Surrogate-model predictions

With ML-HSE, we obtain for an aluminum-vacancy complex (Al_Si–V_Si) in Si (remark: shallow levels aren't counted) a charge-state transition level (-/2-) under the CBM of 0.06 eV.

Calculations on Re migration by the interstitial mechanism in HfSiO4 (I41/amd) (zircon-type, charge +3) with ML-HSE yield a migration barrier of 1.41 eV.

With ML-estimated HSE, we obtain for a boron-on-beryllium substitution next to a chlorine-on-oxygen substitution (B_Be–Cl_O) in wurtzite BeO (remark: shallow levels aren't counted) a charge-state transition level (2-/3-) referenced to the VBM of 8.44 eV.

Calculations on a gold-on-silicon substitution next to a niobium-on-silicon substitution (Au_Si–Nb_Si) in 4H-SiC with surrogate HSE (remark: shallow levels aren't counted) yield a charge-state transition level (0/-) referenced to the VBM of 1.45 eV.

Calculations on Mo migration by the interstitial mechanism in SnO2 (P42/mnm) (rutile, charge +2) with surrogate HSE yield a migration barrier of 1.38 eV.

Calculations on Br migration by the interstitial mechanism in SiO2 (P3221) (α-quartz, charge +1) with estimated HSE yield a migration barrier of 0.65 eV.

Calculations on an aluminum-on-magnesium substitution next to nitrogen in an interstitial position (Al_Mg–N_i) in MgO with surrogate HSE (remark: shallow levels aren't counted) yield a charge-state transition level (4+/3+) referenced to the VBM of 0.14 eV.

With ML-r²SCAN, we obtain for Zr migration by the interstitial mechanism in GaSb (F-43m) (zinc-blende, charge +1) a migration barrier of 1.7 eV.

With ML-predicted HSE, we obtain for a silicon-on-hafnium substitution next to sodium in an interstitial position (Si_Hf–Na_i) in monoclinic HfO2 (remark: shallow levels aren't counted) a charge-state transition level (0/-) referenced to the VBM of 4.71 eV.

Calculations on Te on P's site next to interstitial O in zinc-blende InP (F-43m) with estimated HSE yield an E_bind (neutral defects, positive means attraction) of -0.01 eV.

With surrogate HSE, we obtain for an arsenic-on-nitrogen substitution next to vanadium in an interstitial position in GaN an E_bind (As_N⁰ + vanadium_i⁺ -> (As_N–vanadium_i)⁺, positive means attraction) of 0.45 eV.

With estimated HSE, we obtain for a carbon-on-selenium substitution next to a phosphorus-on-selenium substitution (C_Se–P_Se) in ZnSe an E_bind (C_Se²⁻ + P_Se⁻ -> (C_Se–P_Se)³⁻, positive means attraction) of -0.49 eV.